Approximate values from a learned model for materials that may not exist (not calculations)

Compound & Space group & Case & Functional & Remark & Result \\
\hline
AlIn2Re & Fm-3m & - & ML-PBEsol & - & estimated band gap 0.0 eV \\
monolayer WSSe (Se side down) on Y(0001) & - & - & ML-r²SCAN+rVV10 & - & unrelaxed work of separation 1.4 J/m² \\
Al2CHf2N3 & R-3m & - & ML-r²SCAN & - & shear modulus 161 GPa \\
ordered AlAs0.5P0.5 & P-42c & - & ML-r²SCAN & - & mean lattice thermal conductivity with one isotope of each element at 300 K by the Boltzmann equation in r2SCAN 58 W/(m K) \\
PPdS4Tl & I4/mcm & - & ML-r²SCAN+rVV10 & - & estimated band gap 1.2 eV \\
Ba0.5Pb0.5SnO3/LaSc0.75Lu0.25O3 on SrHf0.75Ti0.25O3(001) & - & - & an ML model of a dielectric-dependent hybrid+SOC & this method failed a lab check & hole barrier from the first layer into the second -0.3 eV \\
Ge5Si11 & P1 & Ga on Ge's site, in the growth that favours it most & ML-r²SCAN with HSE06 band edges & further charges may be stable & formation energy with Fermi level in mid gap 0.2 eV \\
junction between Sr0.5Pb0.5TiO3 and K0.5Na0.5NbO3 grown on KTaO3(001) & - & - & an ML model of a dielectric-dependent hybrid+SOC & this method failed a lab check & hole barrier from the first layer into the second 0.9 eV \\
melt-quenched amorphous SiLaTiON (20.4 at.% Si, 13.3 at.% La, 3.3 at.% Ti, 54.2 at.% O and 8.8 at.% N) & - & - & ML-r²SCAN & a learned potential made the glass & estimated gap with tail states 2.9 eV \\
Bi5NaO18Ta4 & Pmc2_1 & - & ML-HSE06 & - & estimated band gap 3.9 eV \\
ordered In0.5Ga0.5AgSe0.5S1.5 & P2_1 & - & ML-r²SCAN and r²SCAN+rVV10 & - & electronic permittivity 6.5 \\
CaF2HLaNaO5P & P2_1/m & - & ML-r²SCAN & - & estimated band gap 5.7 eV \\
Al3NO2S & P2_12_12_1 & - & ML-r²SCAN+rVV10 & - & mean electron effective mass 0.4 m_e \\
Bi4Cu6K2O4S7 & P6_3mc & - & ML-r²SCAN+rVV10 & - & bulk modulus 62 GPa \\
TlAuBr2Cl2 & C2/c & - & ML-r²SCAN+rVV10 & without LO-TO splitting & highest zone-center phonon frequency 323 cm-1 \\
Ca2MgO24P6Ti3 & R3 & - & ML-r²SCAN+U & - & hole mass 9 m_e \\
Ca2O8Ti3 & C2/m & (31-1)-oriented surface, from the bulk band edges & ML-r²SCAN & - & ionization energy 6.8 eV \\
aluminum (111) deposited on indium nitride (0001)A & - & - & ML-r²SCAN+rVV10 & this method failed a lab check & work of separation 2.8 J/m² \\
gallium (010)–calcium molybdate (001) (scheelite structure) interface & - & - & ML-r²SCAN+rVV10 with HSE06 band edges & - & electron barrier 0.5 eV \\
NpO(AsO4) & C2/c & (10-1) surface & ML-r²SCAN & - & surface energy 0.5 J/m2 \\
BeRb2Se4Si & Fddd & - & ML-r²SCAN+rVV10 & - & hole mass 1.4 m_e \\
Ba2ZrS4 (001) deposited on Na3OCl (100) & - & - & ML-r²SCAN+rVV10 & this method failed a lab check & work of separation 0.8 J/m² \\
melt-quenched amorphous silicon zirconium lanthanum oxide (Si0.44Zr0.43La0.13O1.935) & - & - & ML-r²SCAN+rVV10 & a learned potential made the glass & formation energy -3.4 eV/atom \\
Ir3Nb4P8Sc & P1 & - & ML-r²SCAN & - & shear modulus 94 GPa \\
a-SiO2/(Nb,Sc)O_x/a-HfO2 (Nb:Sc = 50:50 in the interlayer) & - & - & ML-r²SCAN & a learned potential made the glass; this method failed a lab check; the HfO2 is largely crystalline & threshold shift -0.11 V \\
MoO6Tl2 & P4_2/nmc & (110)-oriented surface, from the bulk band edges & ML-HSE06 & - & ionization energy 8.0 eV \\
AsInSe2Zn2 & Cmcm & temperature: 300 & ML-r²SCAN+rVV10 & - & mean lattice thermal conductivity with one isotope of each element at 300 K by the Boltzmann equation in r2SCAN 8 W/(m K) \\
ordered CdGeAs0.5P1.5 & Pc & (110)-oriented surface & an ML model of the study of adsorption in HSE06+D4 (starting from r²SCAN+rVV10's structures) & - & adsorption energy of HCOO by HSE06+D4 -1.2 eV \\
BiCu8Ga7O16 & P1 & (01-1)-oriented surface & ML-r²SCAN+rVV10 & - & ionization energy 5.0 eV \\
CaPbGeCl6 & P42nm & - & ML-DD-r²SCANH with spin-orbit coupling & - & estimated band gap 4.6 eV \\
BeN2Ta & P6_3mc & - & ML-r²SCAN & - & bulk modulus 276 GPa \\
monolayer PdSe2 on Os(0001) & - & - & ML-r²SCAN+rVV10 with HSE06 band edges & this method failed a lab check & electron barrier 1.1 eV \\